Estimates, from a fitted model

Columns: ML-estimated lattice constant c [Å]; ML-estimated thermal conductivity λ [W/(cm K)]; ML-estimated modulus of rigidity [GPa]; ML-estimated coefficient of linear thermal expansion [10⁻⁶/K]
La3Mo(ClO2)3 (P63/m) 5.84 0.0169 39.5 12.8
hexagonal Dy2 Ge3 Zn6 (#189) 4.170 0.0449 55 15.6
trigonal Br1 Fe7 P10 (#162) 6.84 0.063 102 11.9
hexagonal Ti1.9808Zr2.9712Si2.8Al0.248 (#193) 5.007 0.152 91 9.4
rhombohedral Ag1 S8 V6 (#148) 12.98 0.0214 38.9 12.5
trigonal Mg2 N2 Zn1 (#164) 9.70 0.067 65 12.5
rhombohedral Co4 Na1 O12 P3 (#161) 12.46 0.0301 49.9 11.0
rhombohedral F3 Ge1 Tl1 (#160) 11.71 0.0079 7.7 30.6
tetragonal Ni1 O7 Sn2 Sr2 (#113) 6.20 0.0264 49.8 11.0
hexagonal B1 Ba1 F2 Fe1 O3 (#176) 8.49 0.0388 36.0 11.9
CsO2Tm (R-3m) 19.37 0.0212 47.3 13.0
trigonal Al40 Sr21 (#157) 9.05 0.230 32.5 16.9
Rb0.9K0.1B3O2NH2 (P-421m) 10.15 0.0206 13.0 22.1
hexagonal ZrFe5.1Mn0.9Sn6 (#191) 8.90 0.0341 60 14.5
hexagonal ErZn0.25Mn0.75O3 (#185) 11.98 0.0266 70 8.1
tetragonal Li2 Mg1 O7 P2 (#136) 6.99 0.0285 41.8 13.8
hexagonal Cl1 Fe1 (#194) 8.94 0.0401 14.5 21.5
BaBeBi2 (I4/mmm) 15.05 0.101 22.0 17.9
CeFe2B2C (I4/mmm) 7.88 0.107 99 9.1
rhombohedral Na21 O16 Rb3 Se12 (#167) 11.39 0.0110 15.4 29.5
BaGaCl (P63/mmc) 11.34 0.0439 17.3 22.9
hexagonal Tb0.15Er0.85V6Sn6 (#191) 9.57 0.0397 76 10.5
tetragonal Ba1 Rb1 Te2 (#119) 15.33 0.0274 11.4 22.8
hexagonal Al2 Lu3 Mn3 Si1 (#189) 4.342 0.0281 58 11.9
hexagonal K3 S7 Si2 Y1 (#194) 13.02 0.0097 15.2 18.9
tetragonal Rb1.61K0.39NiO2 (#139) 13.61 0.0170 11.8 26.9
tetragonal Ca1 Co1 S1 (#129) 7.32 0.0395 41.1 14.7
hexagonal NbSe1.37S0.63 (#194) 15.44 0.0484 26.3 10.9
K4Mn3As6O24 (R-3c) 15.92 0.0249 26.9 14.9
PrAsFe0.3Ru0.7O (P4/nmm) 9.50 0.0278 55 11.7
hexagonal S4 Ta1 W1 (#187) 12.15 0.159 37.0 8.7
rhombohedral Zr0.25Mo0.75ClO0.43 (#166) 14.47 0.0236 21.9 14.3